ML-r²SCAN+rVV10 gives Pd2Si(11−21) covered by Au(111) (remark: this method failed a lab check) a work of separation of 2.5 J/m2.
ML-r²SCAN+rVV10 predicts that LiAlO2(100) covered by Re(0001) (remark: this method failed a lab check) has a work of separation of 0.7 J/m2.
ML-r²SCAN+rVV10 predicts that AlN(11−20) covered by Ca(111) (remark: this method failed a lab check) has a work of separation of 1.5 J/m2.
ML-r²SCAN+rVV10 gives V-terminated SrVO3(001) covered by Sb(0001) (remark: this method failed a lab check) a work of separation of 0.5 J/m2.
ML-r²SCAN+rVV10 predicts that ZnF2(100) covered by Au(001) (remark: this method failed a lab check) has a work of separation of 0.4 J/m2.
ML-r²SCAN+rVV10 gives Si-terminated Ti3SiC2(0001) covered by Cr(110) (remark: this method failed a lab check) a work of separation of 4.2 J/m2.
ML-r²SCAN+rVV10 gives B-terminated ReB2(0001) covered by Y(0001) (remark: this method failed a lab check) a work of separation of 4.0 J/m2.
ML-r²SCAN+rVV10 gives RhSi(110) covered by Tl(0001) (remark: this method failed a lab check) a work of separation of 1.4 J/m2.
ML-r²SCAN+rVV10 predicts that V(110) on RuO2(101) (rutile structure) (remark: this method failed a lab check) has a work of separation of 5.6 J/m2.
ML-r²SCAN+rVV10 gives TaSi2(0001) covered by Re(0001) (remark: this method failed a lab check) a work of separation of 5.3 J/m2.
ML-r²SCAN+rVV10 predicts that ScN(001) covered by Cd(0001) (remark: this method failed a lab check) has a work of separation of 0.8 J/m2.
ML-r²SCAN+rVV10 predicts that Ti2N(110) covered by Rh(001) (remark: this method failed a lab check) has a work of separation of 4.9 J/m2.
ML-r²SCAN+rVV10 predicts that LiF(001) covered by Sb(0001) (remark: this method failed a lab check) has a work of separation of 0.2 J/m2.
ML-r²SCAN+rVV10 gives B-terminated Ta2B(001) covered by Ir(111) (remark: this method failed a lab check) a work of separation of 5.4 J/m2.
ML-r²SCAN+rVV10 gives YTaO4(010) covered by Zn(0001) (remark: this method failed a lab check) a work of separation of 0.4 J/m2.
ML-r²SCAN+rVV10 predicts that Li2O(110) covered by Sb(0001) (remark: this method failed a lab check) has a work of separation of 0.4 J/m2.
ML-r²SCAN+rVV10 gives Ta-terminated tungsten carbide-structured TaN(10−11) covered by Ta(110) (remark: this method failed a lab check) a work of separation of 4.5 J/m2.
ML-r²SCAN+rVV10 gives WC-terminated W2C(110) covered by Pb(001) (remark: this method failed a lab check) a work of separation of 1.9 J/m2.
ML-r²SCAN+rVV10 predicts that CaF2(110) covered by Sb(0001) (remark: this method failed a lab check) has a work of separation of 0.2 J/m2.
ML-r²SCAN+rVV10 gives N-terminated Ta2N(0001) covered by Bi(0001) (remark: this method failed a lab check) a work of separation of 0.5 J/m2.
ML-r²SCAN+rVV10 predicts that C54-structured TiSi2(111) covered by Re(0001) (remark: this method failed a lab check) has a work of separation of 4.1 J/m2.
ML-r²SCAN+rVV10 gives Mo2N(101) covered by Ir(111) (remark: this method failed a lab check) a work of separation of 4.1 J/m2.
ML-r²SCAN+rVV10 predicts that CoAl(110) on Sr-ended SrZrO3(101) (orthorhombic perovskite structure) (remark: this method failed a lab check) has a work of separation of 1.2 J/m2.
ML-r²SCAN+rVV10 gives K(110) on Ga2O3(0001) (corundum structure) (remark: this method failed a lab check) a work of separation of 1.2 J/m2.